Learned estimates of DFT results for known or invented materials.

Compound & Theory & Remark & n-type SBH [eV] \\
\hline
tetragonal Sn(100) deposited on rhombohedral Bi₂GeTe₄(0001) & ML-r²SCAN+rVV10 with HSE06 band edges & this method failed a lab check & -0.5 \\
tetragonal Ti₅Te₄(110) deposited on cubic Na₂O(111) & ML-r²SCAN+rVV10 with HSE06 band edges & this method failed a lab check & 1.6 \\
cubic MgPd(110) deposited on cubic Cu₃TaS₄(110) & ML-r²SCAN+rVV10 with HSE06 band edges & this method failed a lab check & 1.1 \\
cubic Al(110) deposited on rhombohedral ZnGeO₃(0001) & ML-r²SCAN+rVV10 with HSE06 band edges & this method failed a lab check & 0.3 \\
P63/mmc Ti3Al(10-10) on Amm2 La4O4Se3(010) & ML-r²SCAN+rVV10 with HSE06 band edges & this method failed a lab check & 0.4 \\
orthorhombic VB(010) deposited on trigonal BaMg₂As₂(0001) & ML-r²SCAN+rVV10 with HSE06 band edges & this method failed a lab check & 0.1 \\
I4/mmm TiAl3(101) on Fd-3m Mg2GeO4(110) & ML-r²SCAN+rVV10 with HSE06 band edges & this method failed a lab check & 1.1 \\
cubic HoMg(100) deposited on triclinic HfZrO₄(001) [baddeleyite (001)] & ML-r²SCAN+rVV10 with HSE06 band edges & this method failed a lab check; 4f levels left out & 0.8 \\
cubic TbHg(100) deposited on cubic MgO(100) & ML-r²SCAN+rVV10 with HSE06 band edges & this method failed a lab check; 4f levels left out & 1.7 \\
Pm-3m ErMg(100) on Cmce LaOS(110) & ML-r²SCAN+rVV10 with HSE06 band edges & this method failed a lab check; 4f levels left out & 0.7 \\
Cmcm TiSi2(021) on Pca21 HfO2(210) & ML-r²SCAN+rVV10 with HSE06 band edges & this method failed a lab check & 1.8 \\
cubic CoGa(110) deposited on orthorhombic Ba₂In₂O₅(100) & ML-r²SCAN+rVV10 with HSE06 band edges & this method failed a lab check & 1.0 \\